MnPS3 (001) (C2/m)/Ba3GeO (010) (Pnma) heterojunction by ML-r²SCAN+rVV10 with HSE06 band edges → valence offset (film less substrate) -2.20 eV
ZnSnP2 (110) (I-42d)/CuInS2 (110) (I-42d) heterojunction, coincidence cell 2 by ML-r²SCAN+rVV10 with HSE06 band edges → valence offset (film less substrate) 0.17 eV
ZnS (110) (F-43m)/CaMg2Bi2 (10-11) (P-3m1) heterojunction by ML-r²SCAN+rVV10 with HSE06 band edges → valence offset (film less substrate) -2.59 eV
Pnma SrTa2O6(001) on I41/amd HfSiO4(100) by ML-r²SCAN+rVV10 with HSE06 band edges → valence offset (film less substrate) 0.26 eV
Cu2GeS3 (010) (Cc)/HfS2 (0001) (P-3m1) heterojunction by ML-r²SCAN+rVV10 with HSE06 band edges → valence offset (film less substrate) 0.97 eV
CaSnO3 (010) (Pnma)/ZrS2 (0001) (P-3m1) heterojunction by ML-r²SCAN+rVV10 with HSE06 band edges → valence offset (film less substrate) -0.32 eV
Rb2PbCl6 (111) (Fm-3m)/RbTbSe2 (10-11) (R-3m) heterojunction by ML-r²SCAN+rVV10 with HSE06 band edges (remark: 4f levels left out) → valence offset (film less substrate) -2.03 eV
Sr2Si (100) (Pnma)/TbN (100) (Fm-3m) heterojunction, coincidence cell 2 by ML-r²SCAN+rVV10 with HSE06 band edges (remark: 4f levels left out) → valence offset (film less substrate) 0.94 eV
Ta3N5 (110) (Cmcm)/RbYS2 (11-20) (R-3m) heterojunction by ML-r²SCAN+rVV10 with HSE06 band edges → valence offset (film less substrate) 0.00 eV
NaBr (110) (Fm-3m)/RbLuS2 (0001) (R-3m) heterojunction by ML-r²SCAN+rVV10 with HSE06 band edges → valence offset (film less substrate) -3.96 eV
SnO (001) (P4/nmm)/BaTiO3 (100) (Pm-3m) heterojunction, coincidence cell 4 by ML-r²SCAN+rVV10 with HSE06 band edges → valence offset (film less substrate) 2.27 eV
Fm-3m BaO(100) on P4mm BaTiO3(110) by ML-r²SCAN+rVV10 with HSE06 band edges → valence offset (film less substrate) 1.73 eV